Estimates, from a fitted model

Columns: ML-estimated fundamental band gap [electronvolts]; ML-estimated shear modulus μ [gigapascals]; ML-estimated volume per atom [Å³]; ML-estimated bulk modulus [GPa]; ML-estimated highest phonon frequency [cm-1]
Rb2Lu2Sb2Se9 = 1.44, 13, 30, 26.0, 240
KSnC2O4H = 3.51, 13, 14.6, 22.4, 2500
Ge3Bi2.88Te0.12O10.5 = 3.54, 34, 14.8, 67, 890
Sb1.8Cu0.2S3 = 1.28, 16, 24, 29.2, 340
Fe0.17Hf0.98Se2Zr0.02 (space group P-3m1) = 0.62, 27, 24, 45.5, 240
Sb2Te2.37O0.63 = 0.45, 18, 29, 38.4, 300
AsH5AuC5IO (space group Fdd2) = 2.34, 5.9, 14.7, 11.7, 3300
Sc0.4In1.6SiAg2Se6 = 1.79, 16, 25, 37.4, 440